| Compound | Theory | Remark | Static relative permittivity |
|---|---|---|---|
| amorphous Si0.6Zr0.33Ba0.07O1.93 | ML-r2SCAN meta-GGA | a learned potential made the glass | 8.6 |
| amorphous Hf0.52Si0.3Al0.09Ti0.09O1.955 | ML-r2SCAN meta-GGA | a learned potential made the glass | 12.2 |